# Output of a DFT surrogate for real and hypothetical materials (not first-principles results)

1. Fd-3m NdPt2(110) on Fm-3m NaCl(110): ML-r2SCAN+rVV10 (remark: this method failed a lab check) ideal work of separation 0.86 J/m2
2. GaAs1−xPx (x = 0.4375)/AlAs1−xPx (x = 0.0625) interface, (110) orientation, at the in-plane lattice constant of GaAs: ML-HSE06 + spin-orbit coupling (remark: this method failed a lab check) VBO (GaAs0.5625P0.4375 relative to AlAs0.9375P0.0625) 0.46 eV
3. SnMnO4 (No. 31): ML-HSE06 predicted bandgap energy 2.44 eV
4. As61Te32Se7 glass: ML-r2SCAN+rVV10 (remark: a learned potential made the glass) Young's modulus E 21.3 GPa
5. CrAlS (Pmn21): ML-r²SCAN plasma frequency ω_p 2.13 eV
6. potassium tetraoxotechnetate(VII) (KTcO4) (No. 88), fluorine substitutional on oxygen (F_O), Δμ at the growth limit of lowest defect ΔH_f: ML-r2SCAN with HSE06 band edges (remark: further charges may be stable) midgap formation energy 0.63 eV
7. Tl2UPu2Se6 (C2/m): ML-r2SCAN+rVV10 Tr(κ_L)/3 of the isotopically pure material at room temperature (BTE, r2SCAN functional) 0.99 W/m·K
8. Si0.76Te0.18La0.06O1.532N0.292 glass: ML-r2SCAN+rVV10 (remark: a learned potential made the glass) Young's modulus E 76 GPa
9. discandium trisulfide (Sc2S3) (No. 70), fluorine substitutional on sulfur (F_S): an ML model of the study of a defect (r2SCAN, against HSE06's band edges) (remark: further charges may be stable) mid-gap defect formation energy in the most favourable chemical-potential limit 0.12 eV
10. KBiCdBr6 (No. 163): ML-r2SCAN+rVV10 hole mass 9.6 m_0
11. face-centered cubic elemental rhodium, single sulfur impurity atom: ML-r²SCAN solution energy relative to the elemental solute 1.07 eV
12. elemental gallium (Ga) (No. 194), single chromium impurity atom: ML-r²SCAN solution energy relative to the elemental solute 0.33 eV
13. a-SiO2/a-HfO2 interface with Lu–Ca oxide interlayer (cation ratio 50:50): ML-r²SCAN (remark: a learned potential made the glass; this method failed a lab check; the HfO2 is largely crystalline) V_th shift -0.595 V
14. CsBr (Fm-3m): ML-r2SCAN+rVV10 (remark: without LO-TO splitting) highest Γ-point phonon frequency 105 cm-1
15. P212121 KAs(001) on F-43m BP(100): ML-r2SCAN+rVV10 with HSE06 band edges VBO (KAs relative to BP) 0.37 eV
16. La2BiCuS5 (No. 62), antisite bismuth on the copper sublattice (Bi_Cu): ML-DD-RSH-CAM (remark: further charges may be stable) (-1/0) defect level above the top of the valence band 1.87 eV